# Values estimated by a neural network for possibly hypothetical materials (not simulated directly)

With ML-r2SCAN meta-GGA, we obtain for Mg3Al7SiS13 in #220 (temperature: 300) an isotope-pure κph at T = 300 K, averaged over directions (BTE, r2SCAN) of 6 W/(m·K).
With ML-r2SCAN+rVV10, we obtain for amorphous Sn62Si34In4 oxide (remark: a learned potential made the glass) an elastic modulus (E) of 93 GPa.
Calculations on Sr2CaGeO in #123 with ML-r2SCAN meta-GGA yield an intraband plasma frequency of 0.5 eV.
Calculations on the (U_Pu + Pu_U) defect complex in UPuN2 in #166 (charge: 0) with ML-r2SCAN meta-GGA yield an energy required to interchange two atoms on nearby lattice sites of 0.6 eV.